Rough figures, taken from calculations and perturbed at random

wurtzite GaN (space group P63mc), vacant nitrogen site beside oxygen substituting for nitrogen; approximate HSE06; association energy for O_N(+1) + v_N(0) → O_N–v_N(+1): -0.2 eV
4H-SiC, Ga_Si-O_C complex; approximate HSE06; stabilization energy of the pair in Ga_Si(-1) + O_C(+1) → Ga_Si–O_C(0): 1.2 eV
β-Ga2O3, F-on-O substitution in the first coordination shell of the Si-on-Ga substitution; approximate HSE06; reaction energy gain for F_O(+1) + Si_Ga(+1) → F_O–Si_Ga(+2): -0.8 eV
wurtzite AlN, Y in place of one Al atom paired with the Al vacancy; approximate HSE06 (remark: Y_Al–v_Al can rearrange into a lower defect; v_Al can rearrange into a lower defect); binding energy, neutral complex from neutral partners: -0.04 eV
HfZrO4 (space group Pc), one Ga atom in place of a host Hf atom adjacent to Sc occupying one Hf site, an ordered alloy; approximate HSE06 (remark: Ga_Hf–Sc_Hf(-4) can rearrange into a lower defect; some electrons of Ga_Hf–Sc_Hf(-4) may be the host's own; the host may rearrange around Ga_Hf–Sc_Hf(-4); some electrons of Ga_Hf(-3) may be the host's own; the host may rearrange around Ga_Hf(-3)); fixed-charge binding energy (q = -4): 0.32 eV
α-quartz SiO2, nearest-neighbor pair of a Zr_Si substitution and a phosphorus atom occupying a silicon site; approximate HSE06 (remark: the host may rearrange around P_Si–Zr_Si(-1)); binding energy (positive if they attract) (Fermi level at the conduction band's bottom): 0.77 eV
o-HfO2 (space group Pca21), one La atom in place of a host Hf atom and one La atom in place of a host Hf atom on neighbouring sites; approximate HSE06 (remark: the host may rearrange around La_Hf–La_Hf(+2); the host may rearrange around La_Hf(+1)); binding energy of the pair in charge state +2: 0.33 eV
CuAu-I ordered InGaAs2, Si on In's site next to Sn on In's site, an ordered alloy; approximate HSE06; binding energy (positive if they attract) (Fermi level at mid-gap): -0.08 eV